Surrogate-model predictions

According to ML-HSE06, the nearest-neighbour configuration of Se occupying one O site and Zn on the La sublattice in hexagonal La2O3 [P-3m1] (remark: shallow levels aren't counted) has an energy of the +1/-1 transition below the conduction band bottom of 3.37 eV. At the estimated HSE06 level, B on In's site next to Hf on In's site in InGaZnO4 [P2/m] (an ordered alloy) (remark: shallow levels aren't counted) shows a depth of the +2/+1 level below the CBM of 2.87 eV. According to ML-estimated HSE06, Nb at a site normally held by La adjacent to a vacancy on the Al sublattice in rhombohedral LaAlO3 (remark: shallow levels aren't counted) has a distance of the +3/+2 level below the conduction band of 5.13 eV. According to ML-estimated HSE06, a complex of iodine substituting for oxygen and manganese substituting for zirconium in monoclinic ZrO2 (remark: shallow levels aren't counted) has a +2/+1 thermodynamic level below the CBM of 4.31 eV. At the ML-predicted HSE06 level, the 1NN complex of the Si-on-O substitution with Cu substituting for Hf in monoclinic HfO2 (remark: shallow levels aren't counted) shows a ε(+5/+3) measured down from the conduction band edge of 4.15 eV. According to ML-estimated HSE06, a single Y atom replacing Hf immediately neighbouring the N interstitial in HfZrO4 [Pc] (an ordered alloy) (remark: shallow levels aren't counted) has a E_C − ε(+2/+1) of 4.23 eV.